ML-r2SCAN meta-GGA predicts that a (10-10)-oriented surface of Na₃C₂As in P-3m1, trigonal has a work function Φ of 2.04 eV.